Approximate values: calculated results with some random noise added.

According to approximate r2SCAN with HSE06 band edges, the barrier height Φ_Bn for ScIn₃ on a ZnO(10-10) substrate (remark: this method failed its lab check) equals about -0.09 eV.
Based on approximate DFT-r2SCAN, the highest solute-jump saddle-point energy E_sp for diffusion of Ga-site B via Ga vacancies in zinc-blende gallium antimonide (F-43m, charge state -3) is estimated at 2.9 eV.
The approximate DFT-r2SCAN functional places the highest solute-jump saddle-point energy E_sp for Be migration by the vacancy mechanism in ZnS (F-43m, zinc-blende, on Zn's site, paired with a vacancy of Zn, charge -2) at 2.0 eV.
Using approximate DFT-HSE06, we find that the (5+/3+) thermodynamic transition level above the valence band edge for the C-H pair (C(O)–Hᵢ) in β-gallium oxide (remark: C_O–H_i(+5) may not be converged; the host may rearrange around C_O–H_i(+5)) is 1.59 eV.
Within the approximate r2SCAN+rVV10 with HSE06 band edges approximation, the VBO (HfS₂ − HfSeS) for HfSeS on HfS2 (remark: this method failed a lab check: barrier for holes) takes the value about -0.69 eV.
